Estimates from a network trained on simulations for possibly hypothetical materials (not calculations)

Se0.65Ge0.22As0.13 glass by ML-r2SCAN+rVV10 (remark: a learned potential made the glass) => elastic modulus 15 GPa
single-layer PtTe2 supported on 1T-TaSe2 by ML-r2SCAN+rVV10 => unrelaxed interfacial cleavage energy 0.3 J m-2